Predictions of a model fitted to DFT for materials that may not exist (not first-principles results)

| crystal | theory | remark | electron barrier [eV] |
|---|---|---|---|
| V$_4$As$_3$ on BeTe(001) | ML-r²SCAN with HSE06 band edges | this method failed a lab check | 1.97 |